Machine-learning estimates, not calculations

Crystal, Symmetry, Case, Method, Migration barrier [eV]
Ga2O3, C2/m, "W migration by the vacancy mechanism, β-phase, on Ga's site, paired with a vacancy of Ga, charge 0", ML-estimated DFT-r2SCAN, 3.08
BAs, F-43m, "Zr migration by the vacancy mechanism, zinc-blende, on B's site, paired with a vacancy of B, charge +2", surrogate DFT-r2SCAN, 4.04
cadmium(II) telluride (CdTe), -, "migration of the Ta_Cd–V_Cd pair, q=-2", ML-estimated DFT-HSE06, 1.45
TiO2, I41/amd, "Pd migration by the interstitial mechanism, anatase, charge +3", estimated DFT-r2SCAN, 1.25
carborundum (SiC), P6_3mc, "migration of the S_Si–V_Si pair, 4H, q=-1", ML-DFT-r2SCAN, 4.42
HfO2, Pca21, "N migration by the interstitial mechanism, polar orthorhombic, charge -3", ML-DFT-r2SCAN, 1.33
ZnSe, F-43m, "Co migration by the interstitial mechanism, zinc-blende, charge +2", estimated DFT-HSE06, 0.47
tin(II) oxide (SnO), P4/nmm, "migration of the Te_O–V_O pair, tetragonal, q=0", ML-DFT-HSE06, 2.45
indium monophosphide (InP), -, "interstitial Pd diffusion, q=+2", estimated DFT-HSE06, 0.82
strontium titanium trioxide (SrTiO3), I4/mcm, "migration of the F_O–V_O pair, tetragonal, q=+1", surrogate DFT-HSE06, 2.23
GaInAs2, P-4m2, "interstitial W diffusion, ordered zinc-blende, q=+2", surrogate DFT-HSE06, 1.04
germanium (Ge), -, "interstitial Mg diffusion, q=0", estimated DFT-HSE06, 1.09
zinc monosulfide (ZnS), F-43m, "interstitial Cu diffusion, zinc-blende, q=+2", ML-estimated DFT-HSE06, 0.48
tungsten(IV) selenide (WSe2), P6_3/mmc, "interstitial Hf diffusion, bulk 2H, q=+1", estimated DFT-r2SCAN, 1.79
aluminum(III) oxide (Al2O3), R-3c, "interstitial N diffusion, corundum, q=+1", ML-predicted DFT-HSE06, 2.99
aluminium nitride (AlN), -, "interstitial B diffusion, q=+1", ML-predicted DFT-r2SCAN, 1.29